## PtSi (111) with an Au (111) overlayer
ML-r2SCAN+rVV10 results
remark: this method failed a lab check
contact angle: 31 degrees

## CuAu(101) on Sc2Si2O7(110) (thortveitite structure)
ML-r2SCAN+rVV10 results
remark: this method failed a lab check
contact angle: 122 degrees

## Pd₂Si (0001) with a NiAl (110) overlayer
ML-r2SCAN+rVV10 results
remark: this method failed a lab check
contact angle: 64 degrees

## Zn(0001) on Nb2O5(111) (B-type pentoxide structure)
ML-r2SCAN+rVV10 results
remark: this method failed a lab check
contact angle: 98 degrees

## Co(0001) on Ta-ended Ta2N(0001) (ε-Fe2N structure)
ML-r2SCAN+rVV10 results
remark: this method failed a lab check
contact angle: 2 degrees

## ZrN (001) with a Pd (111) overlayer
ML-r2SCAN+rVV10 results
remark: this method failed a lab check
contact angle: 22 degrees

## Si-terminated RuSi (111) with a Tl (0001) overlayer
ML-r2SCAN+rVV10 results
remark: this method failed a lab check
contact angle: 0 degrees

## WO₃ (001) with a Tl (0001) overlayer
ML-r2SCAN+rVV10 results
remark: this method failed a lab check
contact angle: 59 degrees